Rough figures, taken from calculations and perturbed at random

compound  space group  case  functional  remark  result
β-Ga2O3  -  Si on Ga's site next to Sn on Ga's site  approximate HSE06  at or just beyond a band edge in HSE06  ε(+2/0) above the valence band maximum 4.44 eV
alpha-Al2O3  R-3c  empty O lattice site directly beside the V_Al defect  approximate HSE06  -  ε(-1/-2) − E_V 4.83 eV
baddeleyite (ZrO2)  -  1NN complex of Ge on the Zr sublattice with N occupying one O site  approximate HSE06  -  ε(+3/+1) referenced to the valence band edge 1.53 eV
monoclinic HfO2  P21/c  substitutional W on the Hf site adjacent to Ba at a site normally held by Hf  approximate HSE06  -  transition level above valence band (+1/0) 1.07 eV
4H-SiC  -  nearest-neighbor pair of a missing Si atom and As at a Si site  approximate HSE06  As_Si–v_Si can rearrange into a lower defect  -1/-2 level relative to the VBM 1.54 eV
zinc-blende GaAs  -  As_Ga-Zn_Ga complex  approximate HSE06  -  transition level above valence band (0/-1) 0.38 eV
α-quartz SiO2  P3221  complex of C at a site normally held by O and Hf on the Si sublattice at nearest-neighbour separation  approximate HSE06  C_O–Hf_Si(-1) has rearranged away from the named sites; C_O–Hf_Si(-2) has rearranged away from the named sites  ε(-1/-2) − E_V 4.8 eV
wurtzite AlN  P63mc  boron in place of one aluminum atom paired with scandium at an aluminum site  approximate HSE06  -  position of the 0/-1 level above the VBM 5.96 eV
diamond cubic Si  Fd-3m  single Au atom replacing Si in the first coordination shell of substitutional N on the Si site  approximate HSE06  -  E(0/-1) − E_VBM 0.32 eV
rock-salt MgO  -  vacancy of Mg next to a vacancy of O  approximate HSE06  -  energy of the -1/-2 transition above the valence band top 4.87 eV